Estimates, from a fitted model

ML-estimated optical refractive index
cesium manganese chloride Cs2MnCl4 (Pnma) is 1.62
titanium yttrium oxide Ti0.32Y0.68O1.893 is 2.03
magnesium iron oxide Mg0.95Fe0.05O is 1.76
Sr2MgV2(H2O5)2 is 1.85
Cs2SnI5.43Cl0.57 is 1.97
Rb2La7Ag5O14 is 2.04
PMn4Si3HO13 is 1.69
CrTa2Mg4CeO12 is 2.04
rubidium zinc fluoride Rb2ZnF4 is 1.45
Te2Co2O7 is 2.14
Eu4MnCo2Ge2O12 is 2.13
AlNO4 is 1.50
Fd-3 Na6Ni2C4SeO16 is 1.60
CsI0.98Br0.02 is 1.78
lead strontium oxide PbSr4O5 is 2.11
HBrO3 is 1.76
CrCdH2O5 is 1.96
lanthanum iron bismuth oxide La2FeBiO6 is 2.40
Ca2Ti2S3O12 is 1.80
Na2TeO6H4 is 1.57
CdSe0.07Te0.93 is 2.73
K0.1Na0.9Br is 1.62
K2PbBr3.4F0.6 is 1.83
GeC is 2.77